ML-r²SCAN predicts that CaBiSi2 in P4/mmm has a predicted band-gap energy of 0.00 eV.

ML-r²SCAN gives LuZr2TaPbC3 in P-6m2, hexagonal a predicted band-gap energy of 0.00 eV.